Every entry in this file is a machine-learned estimate of what the listed functional would return, not a calculated or measured result. Some random noise has been added.

At the ML-predicted HSE06 level, the defect-pair binding energy for the 1NN complex of the Re_In substitutional defect with an interstitial Au atom in InGaAs2 (P-4m2) (remark: all defects neutral) is about 1.05 eV.
For reference, the ML-predicted HSE06 pair binding energy (energy of the isolated neutral defects minus that of the neutral pair) for Be occupying one Si site as a nearest neighbour of Bi substituting for C in 4H-SiC is 4.6 eV.
Result for Ru at an interstitial site in the first coordination shell of substitutional Al on the Si site in SiC (F-43m), ML-predicted HSE06 level, defect-pair binding energy (all species neutral, positive for attraction): about 2.9 eV.
According to ML-predicted r2SCAN, the best-site segregation energy for Sn on the Si sublattice in the interfacial region of Ru (hcp)/SiGe(110) (remark: an idealized interface) equals -0.2 eV.
